Estimated by a model fitted to DFT

When Fe substituting for Ga with substitutional Te on the N site as its nearest neighbour in α-GaN is calculated with ML-HSE06 (remark: shallow levels aren't counted), the +2/+1 level, VBM-referenced is 0.73 eV.

We ran surrogate HSE06 on a complex of a chlorine atom at an interstitial site and a Fe_i interstitial in monoclinic Ga2O3 and found that its association energy for Cl_i(0) + Fe_i(+1) → Cl_i–Fe_i(+1) is 0.42 eV.

We ran ML-HSE06 on Ga substituting for N and interstitial Mn on neighbouring sites in orthorhombic Si2N2O and found that its binding energy of the 0 complex is 2.13 eV.

We ran ML-predicted HSE06 on the Si_In-N_i pair in zinc-blende InP [F-43m] (remark: shallow levels aren't counted) and found that its +2/+1 level relative to the VBM is 0.1 eV.

We ran ML-estimated HSE06 on Li on the Cu sublattice directly beside the Co interstitial in cuprite Cu2O (remark: shallow levels aren't counted) and found that its thermodynamic charge transition level (+2/+1) from the valence band is 0.55 eV.

We ran ML-predicted HSE06 on a nearest-neighbor pair of a Cu interstitial and Si on the La site in hexagonal La2O3 and found that its neutral-state association energy is 1.82 eV.

We ran estimated HSE06 on the first-neighbour pair formed by Nb at a site normally held by Cd and a vacant Cd site in zinc-blende CdTe [F-43m] (remark: shallow levels aren't counted) and found that its transition level below conduction band (+1/-1) is 1.17 eV.

We ran surrogate HSE06 on a N atom occupying an As site next to Si at an Al site in zinc-blende AlAs [F-43m] and found that its binding energy of the complex formed via N_As(0) + Si_Al(+1) → N_As–Si_Al(+1) is -0.12 eV.

When the Na-on-Si substitution adjacent to H at an interstitial site in α-quartz SiO2 is calculated with estimated HSE06 (remark: shallow levels aren't counted), the CBM-referenced depth of ε(0/-1) is 5.38 eV.

We ran estimated HSE06 on Na on C's site next to interstitial Ni in diamond and found that its pair binding energy at total charge -3 is 2.36 eV.

We ran ML-HSE06 on the Li_Hf-Re_Hf complex in m-HfO2 and found that its binding energy of the -2 complex is 0.94 eV.

We ran surrogate HSE06 on a complex of Ge at a site normally held by Be and K at an interstitial site at nearest-neighbour separation in alpha-BeO and found that its charge-conserving binding energy for Ge_Be(+2) + K_i(+1) → Ge_Be–K_i(+3) is -1.52 eV.

We ran ML-HSE06 on B on La's site next to Mg on Al's site in rhombohedral LaAlO3 [R-3c] (remark: shallow levels aren't counted) and found that its transition level above valence band (+1/0) is 0.67 eV.

We ran ML-r2SCAN on diffusing Sb interstitials in the +1 charge state in monoclinic ZrO2 and found that its rate-limiting migration barrier is 2.17 eV.

We ran ML-predicted HSE06 on a Mn atom occupying a Hf site paired with a Mn atom at an interstitial site in Hf0.5Zr0.5O2 in hafnia's polar orthorhombic form, with Hf and Zr in alternate (001) planes and found that its energy lowering upon pairing, Mn_Hf(+1) + Mn_i(+5) → Mn_Hf–Mn_i(+6) is 0.17 eV.

We ran estimated HSE06 on Be on C's site next to Cl on C's site in 3C-SiC [F-43m] and found that its binding energy of the neutral pair is 3.96 eV.

We ran surrogate HSE06 on the Cu_i-O_i pair in silicon (remark: shallow levels aren't counted) and found that its position of the +1/0 level above the VBM is 1.07 eV.

When the nearest-neighbour pair of K substituting for Ti and Ge on the Ti sublattice in anatase TiO2 [I41/amd] is calculated with ML-estimated HSE06, the binding energy (Fermi level at the host's own trapped hole's level) is 0.52 eV.

When an yttrium atom occupying a strontium site beside a N_O substitution in tetragonal SrTiO3 [I4/mcm] is calculated with surrogate HSE06, the binding energy for N_O(+2) + Y_Sr(+1) → N_O–Y_Sr(+3) is -0.04 eV.

We ran surrogate HSE06 on a complex of a sodium atom occupying an aluminum site and yttrium in place of one aluminum atom in wurtzite AlN [P63mc] (remark: shallow levels aren't counted) and found that its -1/-2 level relative to the VBM is 1.77 eV.

We ran surrogate HSE06 on a nearest-neighbor pair of yttrium at an aluminum site and sulfur at an oxygen site in alpha-Al2O3 [R-3c] (remark: shallow levels aren't counted) and found that its position of the +2/+1 level above the VBM is 1.84 eV.

When mobile interstitial Cr with charge +1 in fluorite CaF2 is calculated with ML-estimated r2SCAN, the migration energy is 1.72 eV.

We ran ML-predicted r2SCAN on the Br interstitial, q = -1 in germanium and found that its rate-limiting migration barrier is 1.17 eV.

We ran ML-predicted HSE06 on a single Sc atom replacing Zn as a nearest neighbour of substitutional Ga on the Zn site in wurtzite ZnO and found that its binding energy (positive if they attract) (between neutral defects) is -0.46 eV.

When a complex of Nb at a Hf site and Ta replacing a Hf atom in HfSiO4 [I41/amd] is calculated with estimated HSE06, the stabilization energy of the pair in Nb_Hf(-1) + Ta_Hf(0) → Nb_Hf–Ta_Hf(-1) is 0.39 eV.

When a complex of the Li_Ga substitutional defect and the Co interstitial at nearest-neighbour separation in zinc-blende GaAs is calculated with surrogate HSE06, the binding energy of the -1 complex is 1 eV.

When the nearest-neighbour pair of substitutional Mg on the Sc site and Zn on the Sc sublattice in cubic Sc2O3 is calculated with ML-estimated HSE06, the binding energy of the pair in charge state +1 is 0.68 eV.

When P replacing a Ga atom paired with a Cl interstitial in CuAu-I ordered InGaAs2 (an ordered alloy) is calculated with ML-estimated HSE06, the binding energy of the complex formed via P_Ga(+1) + Cl_i(-1) → P_Ga–Cl_i(0) is 0.96 eV.

We ran ML-predicted r2SCAN on O interstitial carrying total charge +2 in β-Si3N4 and found that its kinetic barrier to long-range diffusion is 1.37 eV.

When Cu on interstitial sites, q = +2 in MgO [Fm-3m] (rock-salt) is calculated with ML-predicted r2SCAN, the activation energy for migration is 0.51 eV.

We ran surrogate HSE06 on a nearest-neighbor pair of potassium at an indium site and iron on the indium site in bixbyite In2O3 and found that its binding energy of the complex formed via Fe_In(0) + K_In(-1) → Fe_In–K_In(-1) is 0.79 eV.